The numbers that follow are not calculations or measurements: all are machine-learned estimates of what the specified method would give. Some random noise has been added.

The interfacial dopant segregation energy for Be substituting for Si at the plane of contact between Mo and Si(111) (remark: an idealized interface), according to surrogate r2SCAN, is -1.83 eV.
In this work, the interface segregation energy (referenced to the dopant inside the semiconductor, negative if the best interface site attracts it) for Pd at an interstitial site where Pb (fcc) meets Si(110) (remark: an idealized interface) at the surrogate r2SCAN level is about -1.9 eV.
Applied to a defect pair in SiGe with Be at a site normally held by Ge next to the Al interstitial, surrogate HSE06 gives the neutral binding energy (referenced to the two isolated neutral defects, positive if pairing is favoured) as about 2.3 eV.
With exchange and correlation described by surrogate HSE06, the neutral complex binding energy for the Ca-on-Ge substitution in the first coordination shell of an extra F atom between lattice sites in SiGe is 2.3 eV.
In this work, the interstitial trapping energy for Mn at an interstitial site bound to the dopant-decorated vacancy Be3V in silicon (remark: all defects neutral) at the surrogate HSE06 level is 2.4 eV.
Evaluating the defect-defect binding energy for a complex of a single As atom replacing In and the Te-on-O substitution at nearest-neighbour separation in bixbyite In2O3 (remark: all defects neutral) with surrogate HSE06 gives 0.4 eV.
If surrogate HSE06 is used for a single Pd atom replacing Ge adjacent to the Be-on-Ge substitution in germanium, the resulting neutral binding energy (referenced to the two isolated neutral defects, positive if pairing is favoured) is 0.6 eV.
The surrogate r2SCAN number for the interfacial segregation energy of substitutional N sitting between the NbC (rock salt) film and the Si(001) surface (remark: an idealized interface) is -2.8 eV.
At the surrogate r2SCAN+rVV10 level, the relaxed adhesion energy (work per area to split the interface, minimized over which surface keeps the impurity) for a film of Cr(110) on Si3N4(10-10) (β-silicon nitride structure) with B at an areal density of 7.3 nm^-2 at the interface (remark: this method failed its lab check) is 2.49 J/m2.
The association energy (energy released on pairing, with all species neutral) that surrogate HSE06 assigns to germanium containing the Be-on-Ge substitution and a single Te atom replacing Ge as nearest neighbours is about 2.1 eV.
Question: For the first-neighbour pair formed by a single Ga atom replacing Hf and the La_Si substitutional defect in HfSiO4 (I41/amd), what is the binding energy (separated minus paired, all defects neutral) in surrogate HSE06? Answer: about 1.3 eV.
Within surrogate HSE06, the pairwise binding energy for a single S atom replacing O adjacent to As at a site normally held by Be in wurtzite BeO (remark: all defects neutral) comes to 1.1 eV.
